PbCu2Se3O9 (space group P4_2/m) was studied in ML-r²SCAN+U shifted to the HSE06 gap, where its lowest photon energy with direct absorption coefficient α_dir ≥ 1 μm⁻¹ equals 3.67 eV.

Within ML-r²SCAN shifted to the HSE06 gap, Li3TeS3Br (space group R3m) is found to have a lowest photon energy with direct absorption coefficient α_dir ≥ 1 μm⁻¹ of 3.44 eV.

C8H8Cl4N4Zn (space group Cmcm) was studied in ML-r²SCAN+rVV10 shifted to the HSE06 gap, where its lowest photon energy with direct absorption coefficient α_dir ≥ 1 μm⁻¹ equals 4.11 eV.

Gd2SiO4Te (space group Pbcm) was studied in ML-r²SCAN shifted to the HSE06 gap, where its lowest photon energy with direct absorption coefficient α_dir ≥ 1 μm⁻¹ equals 2.81 eV.

AcNaTe2 (space group R-3m) was studied in ML-r²SCAN shifted to the HSE06 gap+SOC, where its lowest photon energy with direct absorption coefficient α_dir ≥ 1 μm⁻¹ equals 2.70 eV.

Within ML-r²SCAN+rVV10 shifted to the HSE06 gap, Sr2ZnAsSb (space group P21/m) is found to have a lowest photon energy with direct absorption coefficient α_dir ≥ 1 μm⁻¹ of 1.41 eV.

Within ML-r²SCAN shifted to the HSE06 gap, MoAu2PtO6 (space group Pbcm) is found to have a lowest photon energy with direct absorption coefficient α_dir ≥ 1 μm⁻¹ of 1.60 eV.

Within ML-r²SCAN+U+rVV10 shifted to the HSE06 gap, BiSn2Ni4GdO12 (space group R3) is found to have a lowest photon energy with direct absorption coefficient α_dir ≥ 1 μm⁻¹ of 2.39 eV.